{"compound": "BaMgAlB8", "space_group": "P1", "method": "ML-r2SCAN+rVV10", "total magnetic moment per atom [μB per atom]": 0.000}
{"compound": "Cs₂P₃(001) with a Mg₂Ge(111) overlayer", "method": "ML-r2SCAN+rVV10", "interface dipole [eV]": 1.67}
{"compound": "cubic Cr₃InN", "space_group": "Pm3̄m, no. 221", "method": "ML-r²SCAN", "negative of the ratio of the real to the imaginary part of the permittivity at 633 nm": 0.02}
{"compound": "orthorhombic YZnO₂", "space_group": "Cmc2₁, no. 36", "method": "ML-r²SCAN", "θD [K]": 396}
{"compound": "rhombohedral CoIr₂SeS₃", "space_group": "R3̄m, no. 166", "method": "ML-r2SCAN+rVV10", "energy of the next same-spin conduction band above the lowest conduction band [eV]": 0.05}
{"compound": "orthorhombic KPaBr₂O₄", "space_group": "Cmcm, no. 63", "method": "ML-r2SCAN shifted to the HSE06 gap+SOC", "refractive index in the long-wavelength limit": 1.85}
{"compound": "trigonal MgGaGeH", "space_group": "P3m1, no. 156", "system": "evaluated at temperature T = 300 K", "method": "ML-r²SCAN", "frequency ω at which the normalized cumulative κL reaches 90% [cm-1]": 141}
{"compound": "cubic Zr₆Nb₁₀In₆Si₂Ru", "space_group": "F4̄3m, no. 216", "method": "ML-r²SCAN", "imaginary permittivity ε″ at 633 nm": 24.6}
{"compound": "hexagonal Er₂GeGa₈", "space_group": "P6₂22, no. 180", "method": "ML-r²SCAN", "average acoustic velocity [km/s]": 2.45}
{"compound": "tetragonal Cu₂RuAlC", "space_group": "P4/mmm, no. 123", "method": "ML-r²SCAN", "average acoustic velocity [km/s]": 3.85}
{"compound": "orthorhombic Cs₅SiBiAs₂", "space_group": "Pnma, no. 62", "method": "ML-r2SCAN+rVV10", "hole DOS effective mass [mₑ]": 3.37}
{"compound": "ZnSb(001) with a HgCdTe₂(100) [zincblende (110)] overlayer", "method": "ML-r2SCAN+rVV10", "minimum interfacial distance [angstrom]": 2.63}
{"compound": "hexagonal CuTiCo", "space_group": "P6̄2m, no. 189", "method": "ML-r²SCAN", "maximum ρλ over the transport axes [×10⁻¹⁶ Ω m²]": 25.9}
{"compound": "monoclinic CaInTaO₅", "space_group": "C2/c, no. 15", "method": "ML-r2SCAN shifted to the HSE06 gap", "α_dir(589 nm) [per μm]": 0.0}
{"compound": "tetragonal V₃Mo₂Pt", "space_group": "P4/mmm, no. 123", "method": "ML-r²SCAN", "modulus of elasticity in tension [GPa]": 217}
{"compound": "tetragonal Mg₂Cu₃SnGe₄", "space_group": "P4̄m2, no. 115", "method": "ML-r²SCAN", "root-mean-square Fermi velocity [×10⁵ m/s]": 8.3}